Estimates, from a fitted model

Columns: ML-estimated high-frequency dielectric constant; ML-estimated low-frequency dielectric constant; ML-estimated Young modulus [GPa]; ML-estimated formation enthalpy [eV/atom]
SnMnCl6 is 3.3 6.4 23.9 -1.3
Al₀.₀₄TlIn₀.₉₆S₂ (C2/c, no. 15) is 6.7 28 31.9 -0.62
Li₀.₂Na₀.₈NbGeO₅ is 3.8 22 116 -2.4